ML-r²SCAN with hybrid band edges gives the 4H-SiC/a-ZrO1.45N0.36 interface (remark: a learned potential made the glass; this method failed a lab check) an electron barrier of -0.2 eV. ML-r²SCAN with hybrid band edges predicts that amorphous P2O5 on 4H-SiC (remark: a learned potential made the glass; this method failed a lab check) has an electron barrier of 4.7 eV.